Properties predicted by machine learning for possibly hypothetical materials (not simulated directly)

Compound; Space group; Theory; Plasma energy [eV]
Mg2Cd3Cu3HgTe9; Cm, no. 8; ML-r2SCAN+rVV10; 2.3
Ba2La4Y3Ni6; P-6m2, no. 187; ML-r²SCAN; 2.2
La6FeCoIn2; I4mm; ML-r²SCAN; 2.9
W2Mo2Mn; P4/mbm, no. 127; ML-r²SCAN; 3.9
Sr3Pt2Sb4; C2/m; ML-r2SCAN+rVV10; 2.6
Y4SbPSe2; P2/m; ML-r2SCAN+rVV10; 4.1
La2ScZrPt2; P213, no. 198; ML-r²SCAN; 2.1
Ni6MnGa; P4/mmm, no. 123; ML-r²SCAN; 5.1
YNi12; I4/mmm, no. 139; ML-r²SCAN; 3.9
Rh2VIn; P4/mmm, no. 123; ML-r²SCAN; 3.8
Cu3NGe; Pmmn; ML-r²SCAN; 4.2
Ba3LaSc12Ni7Sn15; Pm-3m, no. 221; ML-r²SCAN; 1.9